Estimated by a model fitted to DFT

With ML-predicted r2SCAN+rVV10, we obtain for BaMg2P2(0001) deposited on KPrO2(0001) a work of separation of 0.33 J/m².
Calculations on I-42d CuBS2(103) on R-3m KPrS2(0001) with ML-predicted r2SCAN+rVV10 yield a work of separation of 0.46 J/m².
Calculations on WN(0001) deposited on α-W(110) with ML-predicted r2SCAN+rVV10 yield a work of separation of 7.39 J/m².
Calculations on Nb2C(011) deposited on AlInN2(100) [wurtzite (11-20)] with ML-predicted r2SCAN+rVV10 (remark: this method failed a lab check: work of separation) yield a work of separation of 2.85 J/m².
Calculations on Fe(110) on Mo-ended Mo3Si(001) (A15 structure) with ML-predicted r2SCAN+rVV10 (remark: this method has passed no lab check, and failed one on pairs that react) yield a work of separation of 4.98 J/m².
With ML-predicted r2SCAN+rVV10, we obtain for MgAg(110) deposited on Fe3Al2Si4(010) a work of separation of 2.07 J/m².
With ML-predicted r2SCAN+rVV10, we obtain for Mo3Ge(100) deposited on Co2AlSi2(0001) a work of separation of 3.91 J/m².
Calculations on BaZnOS(010) deposited on InN(11-20) with ML-predicted r2SCAN+rVV10 yield a work of separation of 0.79 J/m².